Properties predicted by machine learning for real and hypothetical materials (not calculations).

When AgSc<sub>2</sub>Te (Fm-3m, No. 225) is calculated with ML-r²SCAN, the dip reflectance is 29 %.
We ran ML-r²SCAN+rVV10 on Au<sub>3</sub>Bi<sub>4</sub>Ca<sub>5</sub>InZn<sub>8</sub> (Cm, No. 8) and found that its dip reflectance is 53 %.
We ran ML-r²SCAN+rVV10 on CsCl-type thorium monotelluride and found that its dip reflectance is 30 %.
When CaLa<sub>2</sub>Ru (C2/m, No. 12) is calculated with ML-r²SCAN, the dip reflectance is 49 %.